Task: estimate the ML-r²SCAN result for the PdGe/6H-SiC (0001) contact.
Answer: interfacial energy γ 1.6 J/m²

Q: What does an ML model of a dielectric-dependent hybrid with spin–orbit coupling give for YScO3/PbZr0.25Ti0.75O3 on PbHfO3(001) (remark: this method failed a lab check)?
A: The valence band discontinuity ΔEv (positive if higher in YScO3) is -0.9 eV.

Task: estimate the ML model of a dielectric-dependent hybrid with spin–orbit coupling result for PbTiO3/NaNbO3 on GdScO3(001) (remark: this method failed a lab check).
Answer: valence band discontinuity ΔEv (positive if higher in PbTiO3) 1.1 eV

Q: What does ML-r²SCAN give for LiNiO (space group I4/mmm)?
A: The κL (avg., isotopically pure, 300 K, r2SCAN-BTE) is 13 W/mK.